Estimates for ideal, clean interfaces

According to ML-predicted r2SCAN+rVV10, a K3Bi (0001)/Rb2TeCl6 (111) junction has a work of separation of 0.3 J/m².

At the ML-predicted r2SCAN+rVV10 level, Pm-3m CoGa(110) on Fd-3m ZnAl2S4(100) (remark: this method failed a lab check: work of separation) shows a work of separation of 0.9 J/m².

According to ML-predicted r2SCAN+rVV10, a RbLaSe2 (0001)/SrCl2 (111) junction has a work of separation of 0.2 J/m².

According to ML-predicted r2SCAN+rVV10, a V2AlC (0001)/Pd2Ge (11-21) junction has a work of separation of 4.3 J/m².

At the ML-predicted r2SCAN+rVV10 level, Fm-3m Au(111) on P6/mmm SrPd5(10-10) shows a work of separation of 2.6 J/m².

At the ML-predicted r2SCAN+rVV10 level, P42/mnm GeO2(110) on I-42d CuAlTe2(001) shows a work of separation of 1.4 J/m².

At the ML-predicted r2SCAN+rVV10 level, a Pd3S (111)/HfTe3 (001) junction shows a work of separation of 1.4 J/m².

At the ML-predicted r2SCAN+rVV10 level, a VN (100)/MoP (10-11) junction shows a work of separation of 2.3 J/m².

According to ML-predicted r2SCAN+rVV10, a Sn (100)/SiGe (110) junction (remark: this method failed a lab check: work of separation) has a work of separation of 1.5 J/m².

According to ML-predicted r2SCAN+rVV10, a CuAu3 (110)/LaZn5 (10-10) junction has a work of separation of 3.5 J/m².

At the ML-predicted r2SCAN+rVV10 level, a KMgF3 (100)/Ba2PdF6 (100) junction shows a work of separation of 1 J/m².

At the ML-predicted r2SCAN+rVV10 level, a LaPt2 (111)/Be2C (111) junction (remark: this method failed a lab check: work of separation) shows a work of separation of 2 J/m².

At the ML-predicted r2SCAN+rVV10 level, a Ti3AlC2 (0001)/ZrRh3 (111) junction shows a work of separation of 4.7 J/m².

At the ML-predicted r2SCAN+rVV10 level, Al3Sc(111) on TiN(110) (rock salt structure) (remark: this method has passed no lab check, and failed one on pairs that react) shows a work of separation of 2.7 J/m².

According to ML-predicted r2SCAN+rVV10, a Pt2Ge (10-10)/Y3TaO7 (110) junction (remark: this method failed a lab check: work of separation) has a work of separation of 1.7 J/m².

According to ML-predicted r2SCAN+rVV10, P63/mmc Sc2O2S(0001) on F-43m InAs(100) has a work of separation of 0.5 J/m².

At the ML-predicted r2SCAN+rVV10 level, a Mo5Ge3 (110)/Pt2Si (101) junction shows a work of separation of 3.3 J/m².

At the ML-predicted r2SCAN+rVV10 level, a FePt (100)/Cu3NbS4 (110) junction (remark: this method failed a lab check: work of separation) shows a work of separation of 2.2 J/m².

At the ML-predicted r2SCAN+rVV10 level, a Co2MnGa (110)/tetragonal YSi2 (101) junction shows a work of separation of 3 J/m².

At the ML-predicted r2SCAN+rVV10 level, a SrCu2O2 (100)/GdGaO3 (110) junction shows a work of separation of 1.7 J/m².

At the ML-predicted r2SCAN+rVV10 level, a Ta4AlC3 (0001)/BaAu2P4 (001) junction (remark: this method failed a lab check: work of separation) shows a work of separation of 3.4 J/m².

According to ML-predicted r2SCAN+rVV10, a Fe3O4 (100)/BiOI (001) junction (remark: this method failed a lab check: work of separation) has a work of separation of 0.5 J/m².

According to ML-predicted r2SCAN+rVV10, a LaRh2 (100)/BaWO4 (112) junction (remark: this method failed a lab check: work of separation) has a work of separation of 1 J/m².

At the ML-predicted r2SCAN+rVV10 level, a Pt2Si (100)/VP (10-10) junction shows a work of separation of 2.7 J/m².

According to ML-predicted r2SCAN+rVV10, a TaAs (103)/YGe3 (001) junction has a work of separation of 1.7 J/m².

According to ML-predicted r2SCAN+rVV10, a Pt (110)/CrSi2 (10-10) junction (remark: this method failed a lab check: work of separation) has a work of separation of 5.1 J/m².

According to ML-predicted r2SCAN+rVV10, P63/mmc Pt2Si3(10-10) on Fd-3m HfMo2(100) has a work of separation of 4.6 J/m².

According to ML-predicted r2SCAN+rVV10, a Ti2N (110)/PdTe (10-11) junction has a work of separation of 3.6 J/m².

At the ML-predicted r2SCAN+rVV10 level, a HfSi (210)/CdP2 (100) junction (remark: this method failed a lab check: work of separation) shows a work of separation of 1.4 J/m².

At the ML-predicted r2SCAN+rVV10 level, Fm-3m TiC(100) on I4/mmm SrGa4(103) shows a work of separation of 1.5 J/m².

According to ML-predicted r2SCAN+rVV10, a ZrSe3 (001)/SiC (110) (F-43m) junction has a work of separation of 0.5 J/m².

According to ML-predicted r2SCAN+rVV10, an InGaP2 (100) [zincblende (110)]/Sm2O2Te (103) junction has a work of separation of 0.7 J/m².